Approximate values: calculated results with some random noise added.

Approximate r2SCAN | Na as an interstitial at the interface of Si0.75Ge0.25 on Si(110) (1.19×10¹⁴ per cm²) (remark: the alloy is an ordered stand-in) | segregation energy relative to bulk silicon | -0.09 eV
For the Al$_{0.25}$Ga$_{0.75}$As/GaAs(001) heterostructure with an interfacial As atom replaced by O (1.56×10¹⁴ cm⁻²), the segregation energy E$_{seg}$ from the GaAs interior at the approximate r2SCAN level of theory is -0.51 eV.
The approximate r2SCAN value of the free energy change per solute atom on segregation from the bulk to grain boundaries for the Ru host with Zn solute at T = 750 K is about -0.6 eV.
Approximate r2SCAN puts the migration energy barrier along the [0 0 1] direction for Ca migration by the interstitial mechanism in SnO2 (P42/mnm, rutile, charge +2) at about 0.07 eV.
Based on approximate HSE06, the binding energy of the complex (neutral pair from neutral constituents, positive if bound) for a Ca$_{Ga}$-Ge$_{Ga}$ pair in monoclinic gallium oxide is estimated at 3.58 eV.
As for a F$_{O}$-F$_{O}$ pair in B1 magnesium oxide, the metastable trap depth E$_{c}$ − E$_{t}$ (0/+) with approximate HSE06 comes out at about 0.09 eV.
Evaluating the ΔE$_{v}$ (first layer relative to the second layer) for Si0.03125Ge0.96875/Si0.15625Ge0.84375 on Si0.03125Ge0.96875(001) with approximate HSE06 + SOC gives about -0.1 eV.
With the approximate r2SCAN functional, the segregation energy E$_{seg}$ from the Si$_{0.75}$Ge$_{0.25}$ interior for substitutional Zn on Ge or Si sites at the Si$_{0.75}$Ge$_{0.25}$/Si(110) interface (1.19×10¹⁴ cm⁻²) (remark: the alloy is an ordered stand-in) works out to 0.10 eV.
Turning to a Bi$_{Si}$-Si$_{i}$ pair in diamond cubic silicon (Fd$\bar{3}$m), the approximate HSE06 binding energy of the complex (Fermi level at the conduction band minimum, positive if bound) amounts to 0.85 eV.
If you need the ΔE$_{v}$ (first layer relative to the second layer) for the In$_{0.1875}$Ga$_{0.8125}$As$_{0.25}$P$_{0.75}$/In$_{0.0625}$Al$_{0.3125}$Ga$_{0.625}$P interface (substrate: GaP(001)), approximate HSE06 + SOC gives about 0.37 eV.
We consider a substitutional Zn impurity (Al or Ga site) at the AlN/GaN(0001) interface (2.85×10¹⁴ cm⁻²), for which the approximate HSE06 energy change on moving the impurity from the interior of GaN to the interior of AlN is about 0.22 eV.
If you need the 3D migration barrier for V$_{Si}$-mediated As$_{Si}$ diffusion in 3C-silicon carbide (F$\bar{4}$3m, q = 0, unpaired electrons: 1), approximate r2SCAN gives 4.4 eV.
For reference, the approximate r²SCAN+rVV10 with HSE06 band edges ΔE$_{v}$ (bottom layer relative to the top layer) for PtSTe/ZrS$_{2}$ bilayer (remark: unreliable, as it has next to no gap; this method failed a lab check: barrier for holes) is -2.00 eV.
In approximate r2SCAN, the energy at the substitutional site in the second Si atomic layer relative to the main interface site associated with Ga in place of Ge or Si at the interface of Si0.75Ge0.25 on Si(001) (1.69×10¹⁴ per cm²) (remark: the alloy is an ordered stand-in) is 0.1 eV.
For reference, the approximate HSE06 binding energy of the complex ((B$_{C}$-H$_{i}$)′′ formed from B$_{C}$′ + H$_{i}$′, positive if bound) for a B$_{C}$-H$_{i}$ pair in 4H-silicon carbide is -0.90 eV.
The approximate r²SCAN+rVV10 with HSE06 band edges data give the ΔE$_{v}$ (bottom layer relative to the top layer) for InSe/WSi$_{2}$N$_{4}$ bilayer (remark: this method failed a lab check: barrier for holes) as 0.48 eV.
In the case of the Al$_{x}$Ga$_{1-x}$N (x = 0.125)/Al$_{x}$Ga$_{1-x}$N (x = 0.3125) interface (substrate: GaN(0001)) (remark: this method failed a lab check: barrier for holes), the ΔE$_{v}$ (first layer relative to the second layer) from approximate HSE06 + SOC is about 0.2 eV.
